Estimates, from a fitted model

Columns: ML-estimated thermal conductivity [W/(m K)]; ML-estimated highest phonon frequency [wavenumbers]; ML-estimated bulk modulus K [GPa]
AgNbSe₂ = 2.80 273 75
Ca0.76Sr0.24F2 = 4.20 368 78
YbMg₂Sn₂ (P3̄m1) = 4.71 231 43
Sn₃NiP₄ = 15.4 342 79
Ag₂PtSe₂ = 0.53 217 69
KTb(WO₄)₂ = 2.85 929 110
K₄Au₃Cl₁₃ = 0.84 351 14
LiLaF₄ = 4.14 447 77